Estimates from a network trained on simulations for materials that may not exist (not calculations):

With ML-PBE0, of the electrons alone, at long wavelengths, we obtain for SnGeRu2O6 (Cmc2_1) a double refraction of 0.280.

With ML-r2SCAN shifted to the HSE06 gap, we obtain for SnCrO4 (P-4m2) a threshold energy for direct absorption of 10 per micrometer of 2.08 eV.

With ML-DFT (r2SCAN), we obtain for intermetallic Ca2Ir3Zr (R-3m) an absorptive part of the interband relative permittivity at 2 eV of 21.9.

With ML-r2SCAN+rVV10, we obtain for AuCuUTe3 (gold copper uranium telluride) (Cmcm) (absolute temperature 300 K) a lattice component of thermal conductivity (κl) of 1.40 W/m·K.

With ML-DFT (r2SCAN), we obtain for SeRh4Ga3 (Pmma) a dielectric loss factor ε″ at 633 nm wavelength of 19.5.

Calculations on Rb2Co3Se4 (rubidium cobalt selenide) (Fmmm) with ML-DFT (r2SCAN) yield an electron mass parallel to the c-axis of 3.2 m₀.

With ML-hybrid DFT (HSE06), we obtain for TlSrPSe4 (P21/m) an electronic polarizability of 30.1 Å³ per formula unit.

Calculations on HfSiO4(100) covered by TiAl(101) with ML-r2SCAN+rVV10 yield an interface spacing of 1.73 angstrom.

Calculations on BaMg7In2Bi14Mo7Pd16 (Pbam) with ML-DFT (r2SCAN) yield a width of the energy range where the principal components of Re ε differ in sign of 0.000 eV.

With ML-hybrid DFT (HSE06), we obtain for Ba4Sb2O9 (C2/c) an estimated minimum direct band gap of 4.66 eV.

With ML-DFT (r2SCAN), we obtain for Ti5Fe4Zn (P4/mmm) a spectral reflectance R(λ) at 633 nm of 53.7 %.

With ML-r2SCAN+U shifted to the HSE06 gap, we obtain for Mn3Al4Ga2O12 (manganese aluminum gallium oxide) (C2/m) a refractive index at 589 nm of 1.83.